Hf2Al2Tl6W3O19 (space group C2/c), Ga on Hf's site by ML-r2SCAN with HSE06 band edges (remark: further charges may be stable) → charge-state transition level (0/+) referenced to the VBM 0.44 eV
MgTiO3 (0001) (ilmenite type)–Fe (110) interface by ML-r2SCAN+rVV10 with HSE06 band edges → Schottky barrier to the conduction band 1.05 eV
In0.0625Al0.375Ga0.5625As/InxGa1−xAs (x = 0.5), (001) orientation, at the in-plane lattice constant of In0.375Ga0.625As by ML-HSE06 + SOC (remark: this method failed a lab check) → valence band offset ΔEv (positive if lower in In0.5Ga0.5As) -0.14 eV
rhombohedral Ge2SiS6 (space group R-3m, #166), (0001)-oriented surface, from the bulk band edges by ML-r2SCAN+rVV10 → E_vac − E_VBM 6.56 eV
Pnma YAlO3(001) on F-43m TbNiSb(110) by ML-r2SCAN+rVV10 with HSE06 band edges (remark: 4f levels left out) → valence band offset ΔEv (positive if lower in TbNiSb) -4.11 eV
amorphous Be0.6Ga0.4O1.2 on 4H-SiC by ML-r2SCAN with hybrid band edges (remark: a learned potential made the glass; this method failed a lab check) → conduction band discontinuity (Be0.6Ga0.4O1.2 relative to 4H-SiC) 0.27 eV
monoclinic In6Sc2Ca3N10 (space group C2/c, #15) by ML-r2SCAN, quasi-harmonic to first order → average linear CTE at room temperature (r2SCAN) 9.0 ×10⁻⁶ K⁻¹
cubic AgPtCa2 (space group Fm-3m, #225), neutral Ag vacancy (V_Ag), Ag-rich growth conditions by ML-DFT-r2SCAN → defect formation enthalpy ΔHf 0.33 eV
Pm-3m SrMg(110) on I4/mmm La2O2Te(101), fit 2 by ML-r2SCAN+rVV10 with HSE06 band edges (remark: this method failed a lab check) → Schottky barrier to the conduction band 0.61 eV
Al8In8Sb16AsIr (space group C2/m) by ML-r2SCAN+rVV10 → bulk elastic modulus 53 GPa
R-3m B6P(10-11) on Ia-3 Y2O3(110) by ML-r2SCAN+rVV10 with HSE06 band edges → valence band offset ΔEv (positive if lower in Y2O3) 2.13 eV
amorphous Sn0.72Hf0.28O2 by ML-r2SCAN+rVV10 (remark: a learned potential made the glass) → formation energy -2.28 eV per atom